| Formula | Symmetry | System | Method | Remark | Result |
|---|---|---|---|---|---|
| CrAuAl2 | R3m | - | ML-rev-vdW-DF2 | - | estimated band gap 0.00 eV |
| strontium tellurate | Pbcn, no. 60 | Li substituting for Sr (LiSr) | ML-DFT-HSE06 | further charges may be stable | transition level above valence band (0/-1) 1.14 eV |